Estimates from a network trained on simulations for materials that may not exist (not simulated directly):

Compound, Space group, Theory, Quasi-static Q_LSPR (−ε1/ε2) at 633 nm
In-Al compound In₃Al₂, Cmmm, ML-r2SCAN meta-GGA, 2.7